SrZnPtWO₇ (P312) by ML-HSE06 -> predicted band gap 3.52 eV
Tc7Pt4Sn (P-3m1) by ML-HSE06 -> predicted band gap 0.00 eV
NaNbSeS (P2₁) by ML-HSE06 -> predicted band gap 1.14 eV
RbCN (R3m) by ML-HSE06 -> predicted band gap 6.66 eV